crystal; symmetry; method; electron polaron mass [m_e]
CuOCN; R3m; ML-r2SCAN; 2.42
DySF; P21/c; ML-r2SCAN; 1.67
Rb2Li14GePt7O24; P21; ML-r2SCAN; 5.8
BaHfLa2O6; R-3; ML-r2SCAN; 2.49